Within ML-r2SCAN+rVV10, triclinic Ac6GdAlO12 in P-1 is found to have a static dielectric constant of 20.3.

Within ML-r2SCANh, monoclinic Zn2CdGa4Te4S5 in P21/c is found to have a static dielectric constant of 9.5.

orthorhombic LiSrAs in Pnma was studied in ML-DFT-r2SCAN, where its static dielectric constant equals 16.7.

Within ML-r2SCAN and r2SCAN+rVV10, HgCd2Te3 in Cmc21 is found to have a static dielectric constant of 13.0.

monoclinic RbK3P2O7 in C2 was studied in ML-r2SCAN and HSE06, where its static dielectric constant equals 6.8.

Within ML-r2SCAN and HSE06, triclinic Li8Mn6VWO16 in P1 is found to have a static dielectric constant of 21.0.

orthorhombic Lu3AlO6 in Cmc21 was studied in ML-r2SCAN+rVV10, where its static dielectric constant equals 12.7.

Within ML-r2SCAN and r2SCAN+rVV10, monoclinic HgAu2GeSeS3 in Cm is found to have a static dielectric constant of 13.2.

Sr2CrO4 in Immm was studied in ML-r2SCAN+U and HSE06, where its static dielectric constant equals 25.5.

tetragonal CrMgMoO6 in P42nm was studied in ML-r2SCAN+U and HSE06, where its static dielectric constant equals 49.7.

Within ML-r2SCAN and r2SCAN+rVV10, K2SiP2 in Ibam is found to have a static dielectric constant of 9.0.

rhombohedral Sr6MgHf(BO3)6 in R-3 was studied in ML-DFT-r2SCAN, where its static dielectric constant equals 11.0.

monoclinic SrPb5Se6 in C2/m was studied in ML-r2SCAN and r2SCAN+rVV10, where its static dielectric constant equals 107.

Within ML-DFT-r2SCAN, monoclinic LiLa2VO6 in C2 is found to have a static dielectric constant of 14.8.

orthorhombic PrScO3 in Pnma was studied in ML-DFT-HSE06, where its static dielectric constant equals 24.3.

Within ML-DFT-r2SCAN, orthorhombic CaZn5Ta2O2N6 in Imm2 is found to have a static dielectric constant of 14.6.